compound, method, Gibbs free energy of grain boundary segregation [eV]
phosphorus in platinum at 900 K, ML-r2SCAN, -1.38
zirconium in cobalt at 900 K, ML-r2SCAN, -0.97